Compound, Space group, Method, Imaginary part of the dielectric constant due to interband transitions at 2 eV
La6CoIn2Ga, "R-3, rhombohedral", ML-r²SCAN, 20.6
Cs2YPaS4, "P2/m, monoclinic", ML-r²SCAN+rVV10, 0.72
Sm2MnSn6, "Fm-3m, cubic", ML-r²SCAN, 26.1
Ca2InCoP2, "Pmmm, orthorhombic", ML-r²SCAN, 12.4
Ca2ScPd4Al3, "Pmm2, orthorhombic", ML-r²SCAN, 12.3
YAuZn2Al, Imm2, ML-r²SCAN, 10.8
CaLaGa2Ge2Au8, "Pmmm, orthorhombic", ML-r²SCAN, 17.1
Ca5Pd6Rh, "Immm, orthorhombic", ML-r²SCAN, 13.3
CeZn7Pd9Au2, "P63/mmc, hexagonal", ML-r²SCAN, 15.5
ScNb2Y2, C2/c, ML-r²SCAN, 21.5
Ca3Ni2Zn4, "C2/m, monoclinic", ML-r²SCAN, 14.1
Sc2Zn4Ga6Pt5Au5, "P3m1, trigonal", ML-r²SCAN, 15.7
Nb2PdAl, Pmma, ML-r²SCAN, 22.7
Sm2MgGe2, "P4/mbm, tetragonal", ML-r²SCAN, 19.3
Zr2Ir3Pt3, "P4mm, tetragonal", ML-r²SCAN, 21.8
La2ZrGa2, "C2/m, monoclinic", ML-r²SCAN, 20.9
Ba3LaO4, "C2/m, monoclinic", ML-r²SCAN, 0.258
MoCu8In3, "R3m, rhombohedral", ML-r²SCAN, 25.5
Mg5ScGa3Pd6, "P21, monoclinic", ML-r²SCAN, 15.1
BaAuZn, "Pmm2, orthorhombic", ML-r²SCAN, 10.7
Li15Cu4SnAu5, I-43d, ML-r²SCAN, 7.6
Y3Sb2S, Immm, ML-r²SCAN+rVV10, 7.4
Ca3LaRu2, "C2/m, monoclinic", ML-r²SCAN, 15.2
Rh4NiPd, "Pmmm, orthorhombic", ML-r²SCAN, 27.5